Estimated by a model fitted to DFT

| Formula | Method | Remark | Result |
|---|---|---|---|
| P-6m2 MoC(10-10) on Pnma SrSnO3(010) | estimated r2SCAN+rVV10 | this method failed a lab check: work of separation | work of separation (WoS) 2.18 J m⁻² |
| R-3m NaLuS<sub>2</sub> (10-14) covered by Fm-3m Al (100) | estimated r2SCAN+rVV10 | this method failed a lab check: work of separation | work of separation (WoS) 0.61 J m⁻² |
| I4/m Ti<sub>4</sub>O<sub>5</sub> (100) covered by C2/m CuAl (10-1) | estimated r2SCAN+rVV10 | - | work of separation (WoS) 2.06 J m⁻² |
| I-42m Cu<sub>2</sub>CdSnTe<sub>4</sub> (101) covered by C2/c BiO<sub>2</sub> (100) | estimated r2SCAN+rVV10 | - | work of separation (WoS) 0.58 J m⁻² |
| Mo<sub>2</sub>N (001)–Ru (0001) interface | estimated r2SCAN+rVV10 | this method has passed no lab check, and failed one on pairs that react | interfacial cleavage energy 4.15 J m⁻² |
| I-43d Cu<sub>15</sub>Si<sub>4</sub> (100) covered by Fm-3m NdTe (100) | estimated r2SCAN+rVV10 | - | work of separation (WoS) 1.66 J m⁻² |
| Cmcm FeAl<sub>6</sub> (111) covered by P4/mcc NbTe<sub>4</sub> (100) | estimated r2SCAN+rVV10 | - | work of separation (WoS) 0.96 J m⁻² |
| I4<sub>1</sub>/amd YPO<sub>4</sub> (110) covered by Im-3m Nb (100) | estimated r2SCAN+rVV10 | this method failed a lab check: work of separation | work of separation (WoS) 1.3 J m⁻² |
| Fm-3m TbAs (100) covered by P6<sub>3</sub>/mmc Mg (0001) | estimated r2SCAN+rVV10 | - | work of separation (WoS) 1.1 J m⁻² |
| F-43m CdTe (100) covered by P6<sub>3</sub>/mmc Ta<sub>3</sub>AlC<sub>2</sub> (0001) | estimated r2SCAN+rVV10 | this method failed a lab check: work of separation | work of separation (WoS) 2.09 J m⁻² |
| BiOCl (001)–Cd (0001) interface | estimated r2SCAN+rVV10 | this method failed a lab check: a work of adhesion's change between two substrates | interfacial cleavage energy 0.36 J m⁻² |
| I-42d CuInSe2(101) on R-3m SrCN2(11-20) | estimated r2SCAN+rVV10 | - | work of separation (WoS) 1.1 J m⁻² |
| Pm-3m LuPd (111) covered by Fm-3m HoAs (100) | estimated r2SCAN+rVV10 | - | work of separation (WoS) 1.81 J m⁻² |
| P-3m1 SrMg2N2(0001) on Fm-3m PbF2(111) | estimated r2SCAN+rVV10 | - | work of separation (WoS) 0.86 J m⁻² |
| Im-3m Cs(100) on P63/mmc Hf(10-11) | estimated r2SCAN+rVV10 | - | work of separation (WoS) 0.81 J m⁻² |
| Pm-3m TiIr<sub>3</sub> (100) covered by P6/mmm ScB<sub>2</sub> (0001) | estimated r2SCAN+rVV10 | - | work of separation (WoS) 6.16 J m⁻² |
| P2/c ScNbO<sub>4</sub> (010) covered by Im-3m Na (111) | estimated r2SCAN+rVV10 | this method failed a lab check: work of separation | work of separation (WoS) 0.7 J m⁻² |
| Fm-3m Ag(100) on Pm-3m LaMg(110) | estimated r2SCAN+rVV10 | - | work of separation (WoS) 2.03 J m⁻² |
| Pnnm PtGe<sub>2</sub> (010) covered by I4/m Nb<sub>5</sub>Se<sub>4</sub> (100) | estimated r2SCAN+rVV10 | - | work of separation (WoS) 0.84 J m⁻² |
| C2/m HgCdO<sub>2</sub> (11-1) covered by Immm Sr<sub>2</sub>PdO<sub>3</sub> (001) | estimated r2SCAN+rVV10 | - | work of separation (WoS) 0.92 J m⁻² |
| Fm-3m ThO<sub>2</sub> (110) covered by I4/mmm Sr<sub>2</sub>ZnN<sub>2</sub> (001) | estimated r2SCAN+rVV10 | - | work of separation (WoS) 1.67 J m⁻² |
| Pm-3m ScPd<sub>3</sub> (111) covered by Fm-3m LaBi (100) | estimated r2SCAN+rVV10 | - | work of separation (WoS) 2.02 J m⁻² |
| F-43m InP (110) covered by P4/mmm TiAl (110) | estimated r2SCAN+rVV10 | this method failed a lab check: work of separation | work of separation (WoS) 1.92 J m⁻² |
| P4/mmm MnPt (110) covered by Pm-3m ScPd<sub>3</sub> (110) | estimated r2SCAN+rVV10 | - | work of separation (WoS) 3.62 J m⁻² |
| Pa-3 PdAs2(100) on P63/mmc GaS(0001) | estimated r2SCAN+rVV10 | this method failed a lab check: work of separation | work of separation (WoS) 0.27 J m⁻² |
| Im-3m Fe(110) on Fm-3m LaSe(100) | estimated r2SCAN+rVV10 | - | work of separation (WoS) 1.72 J m⁻² |
| C2/m TiO(20-1) on R-3m Bi2Te3(0001) | estimated r2SCAN+rVV10 | this method failed a lab check: work of separation | work of separation (WoS) 1.29 J m⁻² |
| OsB<sub>2</sub> (110)–CuPd (110) interface | estimated r2SCAN+rVV10 | this method has passed no lab check, and failed one on pairs that react | interfacial cleavage energy 3.6 J m⁻² |
| C2/m NbSb<sub>2</sub> (001) covered by R-3c Ni<sub>3</sub>C (01-12) | estimated r2SCAN+rVV10 | - | work of separation (WoS) 3.68 J m⁻² |
| R-3m SmSI (0001) covered by R-3m Bi (01-15) | estimated r2SCAN+rVV10 | this method failed a lab check: work of separation | work of separation (WoS) 0.23 J m⁻² |
| Fm-3m ScSe (100) covered by Pm-3m ThTe (100) | estimated r2SCAN+rVV10 | - | work of separation (WoS) 1.9 J m⁻² |
| P2<sub>1</sub>/m TaS<sub>3</sub> (10-2) covered by Fm-3m Rh (110) | estimated r2SCAN+rVV10 | - | work of separation (WoS) 2.16 J m⁻² |